According to an ML model of the study of a defect (r2SCAN, against HSE06's band edges, with one trapped carrier's self-interaction removed), Cs on Sr's site in SrO3 [Aea2] (remark: further charges may be stable) has a defect's formation energy in mid-gap, under the growth that favours it of 0.07 eV.
At the ML-r2SCAN+rVV10 with HSE06 band edges level, Al vacancy in BaMg5Al4GaSb9 [Pba2] (in the growth that favours it most) (remark: further charges may be stable) shows a formation energy with Fermi level in mid gap of 1.68 eV.